Wherever a method is named below, the value is a machine-learned estimate of what it would give, not a calculation or measurement. Some random noise has been added.

Density functional theory with surrogate r2SCAN+rVV10 puts the film-substrate work of separation (including relaxation, with the impurity remaining on the surface where it is more stable) for Cu(001) on MoB(112) with Ti at an areal density of 3.9 nm^-2 between them (remark: this method has passed no lab check, and failed one on pairs that react) at 3.84 J/m2.
Property: relaxed interfacial work of separation; system: Cu(111) deposited over B impurities at 9.4e14 cm⁻² on LaGaO3(100) (remark: not checked against measurements); surrogate r2SCAN meta-GGA value: 1.6 J/m2.
We consider the Pb(001)/Ta-terminated TaB2(0001) junction incorporating S at 4.0 atoms per nm² (remark: this method has passed no lab check, and failed one on pairs that react), for which the surrogate r2SCAN+rVV10 relaxed separation work is about 1.5 J/m2.
The work of adhesion (energy per area to part the interface into relaxed surfaces, leaving the impurity where the energy is lower) obtained with surrogate r2SCAN meta-GGA for Ca(111) on TiN(110) with a sheet density of 1.4e15 Mg atoms per cm² trapped beneath the film (remark: not checked against measurements) is 1.4 J/m2.
Our surrogate r2SCAN meta-GGA estimate of the work of separation (relaxed, with the impurity staying on whichever surface gives the lower energy) for the interface between Au(001) and TiSi(110) containing S at a dose of 9.9e14 cm^-2 (remark: not checked against measurements) is 0.3 J/m2.
Density functional theory with surrogate r2SCAN+rVV10 puts the work of separation (relaxed separated slabs minus the joined interface, per unit area, with the impurity on its preferred side) for an interface holding an amount of Si equivalent to 0.56 ML between Ni(001) and zinc blende-structured SiC(110) (remark: this method failed its lab check) at 3.01 J/m2.
Result for a layer of Pd(111) on a substrate of polar orthorhombic hafnia-structured HfO2(210) with 1.4e15 atoms/cm² of Ti sandwiched between them (remark: not checked against measurements), surrogate r2SCAN meta-GGA level, interfacial work of separation: about 2.8 J/m2.
Surrogate r2SCAN+rVV10 | the Os(0001)/MoN(10-10) boundary decorated with B impurities at 1.3e15 cm⁻² (remark: this method has passed no lab check, and failed one on pairs that react) | separation energy per unit area (after relaxation, impurity kept on the side that minimizes the energy) | 3.3 J/m2
For CoAl(110) bonded to MgO(001) with O impurities at 1.1e15 cm⁻² in between (remark: this method failed a lab check: a work of adhesion's change between two substrates), the surrogate r2SCAN+rVV10 film-substrate work of separation (including relaxation, with the impurity remaining on the surface where it is more stable) is 1.6 J/m2.
Note on SrO-terminated SrTiO3(001) coated with Mo(110), with an amount of Mn equivalent to 1/3 ML at the boundary (remark: this method failed a lab check: a work of adhesion's change between two substrates): work of separation after relaxation with surrogate r2SCAN+rVV10 is 2.2 J/m2.
With the surrogate r2SCAN meta-GGA functional, the relaxed separation work (lower of the values for leaving the impurity on the film or on the substrate) for the Mo(110)/ZrC(110) interface with 3.2 atoms/nm² of Cl (remark: not checked against measurements) works out to 2.11 J/m2.
